Estimates, from a fitted model

ML-estimated C_44 [GPa]
F2 | 1.66
Be2SnO4 | 105
Zr3Ge | 54
XeO2 | 9.5
CeTiOs11 | 129
LiCo3Fe9 | 95
RbNiTe2 | 12.4
Ta0.9Nb0.1P0.83 | 121
Pb3SrNb2O9 | 45.8
Ag3WS3F3 | 7.6
rhombohedral Ce3N4 (R-3m) | 62
Fe2AsAg3Se5 | 15.9
VSi1.8Ge0.2 | 135
CrCoPd | 112
Mo3Sb6.6Te0.4 | 67
VMoS | 90
SiBiPt | 47.7
Yb0.5Co1.5O3 | 78
ScFeXe3F12 | 7.6
RbCoHgI3Br2 | 4.56
CaZr15Ge24 | 78
VB12 | 248
CaNi2K2N | 6.9
Fe0.62Ni0.38 | 97